ML-HSE06 gives Th3Nb4As2Se3 in No. 71 a predicted Eg of 0.00 eV.
ML-HSE06 predicts that InSbO3 in Pnma has a predicted Eg of 2.99 eV.
ML-HSE06 gives Y2Po2O7 in No. 227 a predicted Eg of 2.82 eV.
ML-HSE06 predicts that CoAl2F9 in C2/m has a predicted Eg of 4.14 eV.
ML-HSE06 predicts that MnGdAs2O8 in No. 5 has a predicted Eg of 3.27 eV.
ML-HSE06 gives monoclinic CoC2O4·2H2O a predicted Eg of 4.02 eV.
ML-HSE06 predicts that CaAgRhF6 in No. 102 has a predicted Eg of 3.85 eV.
ML-HSEsol predicts that Cu2MgGeSe4 in No. 121 has a predicted Eg of 1.24 eV.